Estimated by a model fitted to DFT

LuPd(100) grown on TaO2(100) / ML-predicted r2SCAN+rVV10 / interfacial work of separation: 2.33 J/m2